Properties predicted by machine learning for possibly hypothetical materials.

With ML-r2SCAN+D3, we obtain for Ga31As18Se51 glass (remark: a learned potential made the glass) an estimated energy gap excluding band tails of 1.85 eV.
With ML-HSE, we obtain for amorphous Ge46Si18Se25S11 (remark: a learned potential made the glass) an estimated energy gap excluding band tails of 1.74 eV.
With ML-r²SCAN, we obtain for amorphous Sb51La29Al20 oxynitride with 20% N (remark: a learned potential made the glass) an estimated gap with tail states of 2.51 eV.
Calculations on 67.5SiO2-25.8Ta2O5-6.6Y2O3 glass (mol%) with ML-r²SCAN (remark: a learned potential made the glass) yield an estimated gap with tail states of 3.97 eV.